# Machine-learning estimates for possibly hypothetical materials (not first-principles results)

compound	space group	theory	remark	result
crystalline CoHf on amorphous HfO2 with 4.5 O/nm² between them	-	ML-DFT-r2SCAN	a learned potential made the glass	rigid work of separation 3.86 J/m2
Sr6NbGaGe21	P4mm, no. 99	ML-r2SCAN+rVV10	-	bulk modulus K 61 GPa